- Ba₃Pd₂Al₉ (Immm), (010) surface plane: ML-r2SCAN+rVV10 surface energy γ 0.91 J/m^2
- MgSiS₂ (P2/m): ML-r2SCAN+rVV10 estimated VBM–CBM gap 0.46 eV
- glassy Ge₀.₄Ga₀.₃₆W₀.₂₄O₂.₀₆: ML-r2SCAN+rVV10 (remark: a learned potential made the glass) dens. 4.62 g/cc
- HgCa₃Se₃S (P2₁): ML-DFT-r2SCAN B_0 45.4 GPa
- amorphous Hf85Y7Al5Mg3 oxynitride with 54% N: ML-r2SCAN+rVV10 (remark: a learned potential made the glass) Young's modulus 161 GPa
- amorphous H75Al25 oxynitride with 75% N: ML-DFT-r2SCAN (remark: a learned potential made the glass) static k value 6.89
- P21/c As2Se3(010) on P63/mmc Lu(0001): ML-r2SCAN+rVV10 (remark: this method failed a lab check) work of separation 3.23 J/m^2
- YZn₁₇AgRh (R3m): ML-DFT-r2SCAN bare plasma frequency ω_pl 4.06 eV
- Cu₂SnO₄ (C2/c): ML-r2SCAN+U G 69 GPa
- Sc₂ZrAl₅ (I4/mmm), point defect V(Zr)[0], Zr-rich: ML-DFT-r2SCAN formation energy 2.73 eV
- Fm-3m MgS(100) on P3221 SiO2(10-10): ML-r2SCAN+rVV10 with HSE06 band edges hole barrier from MgS into SiO₂ 2.27 eV
- Ti₄VRu₅ (P4/mmm): ML-DFT-r2SCAN B_0 235 GPa